# Estimates from a network trained on simulations for possibly hypothetical materials

Crystal	Space group	Functional	Result
Zr₄Ti₃In₂Ga	P1̄, triclinic	ML-r2SCAN	plasma frequency 1.68 eV
Sc₂Sn₅Al₂	P4/mmm, tetragonal	ML-r2SCAN	plasma frequency 5.44 eV
La₂RuIr	Pnna, orthorhombic	ML-r2SCAN	plasma frequency 2.82 eV
Ba₃Sr₃Ca	P6₃/m, hexagonal	ML-r2SCAN	plasma frequency 1.15 eV
Sc₂Pd₉Te	P4/mmm, tetragonal	ML-r2SCAN	plasma frequency 2.91 eV
Mg4TeCo5	P4/mmm	ML-r2SCAN	plasma frequency 3.00 eV
La₂Pd₄Al₅	Fmmm, orthorhombic	ML-r2SCAN	plasma frequency 3.44 eV
Zr₂V₉Fe₃Ir₂	Pm3̄, cubic	ML-r2SCAN	plasma frequency 2.29 eV
Y₁₂Si₆Mn	P1, triclinic	ML-r2SCAN	plasma frequency 1.12 eV
UNi₄Cu	F4̄3m, cubic	ML-r2SCAN	plasma frequency 2.29 eV
Ba₂₂Ga₈Ag₄Sn₃	Cmme, orthorhombic	ML-r2SCAN	plasma frequency 1.11 eV
La₃Zr₂TaCo₆	C2/m, monoclinic	ML-r2SCAN	plasma frequency 2.77 eV
GaFe₈Pd₁₂Pt₃	Imm2, orthorhombic	ML-r2SCAN	plasma frequency 4.37 eV
low-temperature Mn₄Al₁₁	-	ML-r²SCAN, from the Fermi surface	mean plasma frequency 2.14 eV
AlCu₈Si₆NiRh₂	P1̄, triclinic	ML-r2SCAN	plasma frequency 4.06 eV
Y3HfH9	P4/mmm	ML-r2SCAN	plasma frequency 3.14 eV
Ba₂CaGe₂N₂	P3̄m1, trigonal	ML-r2SCAN	plasma frequency 2.42 eV
Sc₂Y₂P₃	C2/m, monoclinic	ML-r2SCAN	plasma frequency 2.26 eV
LiCo₂Sb₆O₁₈	C2/m, monoclinic	ML-r²SCAN+U	plasma frequency 0.75 eV
Ca3IrGa3Ge2	P-62m	ML-r2SCAN	plasma frequency 3.76 eV
Sr₂MgPt₇B₂	R3̄m, rhombohedral	ML-r2SCAN	plasma frequency 3.15 eV
Sr₂Pt₃AlGe₄	P4̄m2, tetragonal	ML-r2SCAN	plasma frequency 4.83 eV
YMn₂Pd₈	C2/m, monoclinic	ML-r2SCAN	plasma frequency 2.87 eV
WNi₃P₁₂	R3̄, rhombohedral	ML-r2SCAN	plasma frequency 1.95 eV